SrGeI2F2 (P1, No. 1) | ML-HSE | estimated band gap 3.38 eV
Eu2ScMoO6 (P21/c, No. 14) | ML-HSE | estimated band gap 0.12 eV
Ba2NiIrO6 (C2/m) | ML-HSE | estimated band gap 1.92 eV
K2ThS3 (C2/m, No. 12) | ML-HSE | estimated band gap 3.94 eV
RbKSiO3 (P-3, No. 147) | ML-HSE | estimated band gap 5.55 eV
HoTeI (Pmmn, No. 59) | ML-HSE (remark: 4f levels left out) | estimated band gap 2.11 eV
CsScP2Se6 (P212121, No. 19) | ML-HSE | estimated band gap 2.78 eV
Cs2CTe4 (P21/c, No. 14) | ML-HSEsol | estimated band gap 1.50 eV
Ti4Si6Ge5Te10 (C2, No. 5) | ML-HSE | estimated band gap 0.57 eV
ScGa4Ag3Te6S3 (P21, No. 4) | ML-DD-RSH-CAM with spin-orbit coupling | estimated band gap 2.13 eV
Ni2VO5 (Pnnm, No. 58) | ML-HSE | estimated band gap 1.71 eV
Na2Si2O5 (I-4c2, No. 120) | ML-HSE | estimated band gap 6.12 eV
Y9In2CuGe6Te4S2 (Amm2, No. 38) | ML-HSE | estimated band gap 0.00 eV
Ca3Hf5Fe3S16 (P21, No. 4) | ML-HSE | estimated band gap 1.85 eV
Al15CaW8O48 (P312, No. 149) | ML-HSE | estimated band gap 0.00 eV
Pu2Ta3TlS9 (P21, No. 4) | ML-HSE | estimated band gap 0.86 eV
Be3AsP2 (Pnma, No. 62) | ML-HSE | estimated band gap 0.38 eV
Ge3P4 (Pnma) | ML-HSE | estimated band gap 0.97 eV
Rb2PtI6 (P-31m) | ML-HSE | estimated band gap 1.72 eV
Mo2N (P63mc, No. 186) | ML-HSE | estimated band gap 0.00 eV
C6H7NS (Pc, No. 7) | ML-HSE | estimated band gap 4.00 eV
YFe2GeP (I4mm) | ML-HSE | estimated band gap 0.00 eV
Hg8Te3Pb2S7 (Pm, No. 6) | ML-GW (G0W0 from HSE06) | estimated band gap 1.22 eV
ScPSe2S2 (P-1, No. 2) | ML-HSE | estimated band gap 2.20 eV
Mn6As2Te3 (Cmme, No. 67) | ML-GW (G0W0 from HSE06) | estimated band gap 1.70 eV
Na12Sr12Ta7Tl3O40 (C2) | ML-HSE | estimated band gap 3.61 eV
GeTeO3 (P41, No. 76) | ML-DD-r2SCANH with spin-orbit coupling | estimated band gap 4.72 eV
PuAsAuSBr7 (C2/m, No. 12) | ML-HSE | estimated band gap 2.04 eV
Mg2GaGeN3 (P21/m, No. 11) | ML-HSE | estimated band gap 1.73 eV
Ag15Pb8InGe8Se32 (P2, No. 3) | ML-HSEsol | estimated band gap 1.12 eV
CoNiSb8Se11 (P-4m2, No. 115) | ML-HSE | estimated band gap 0.18 eV
Hg4Zn7In4GeSe16 (I-4, No. 82) | ML-HSEsol | estimated band gap 0.34 eV